* F7 Sc1 Sn1 (P3, trigonal): ML-DFT-r2SCAN E_form -3.4 eV atom⁻¹
* Sr2GaCu5Tc4Mo2 (P-1): ML-DFT-r2SCAN bulk modulus B_0 112 GPa